Estimated by a model fitted to DFT

Compound; Case; Functional; Remark; (1+/0) charge transition level above the VBM [eV]
monoclinic HfO2; La_Hf–Cr_i; surrogate HSE06; shallow levels aren't counted; 3.02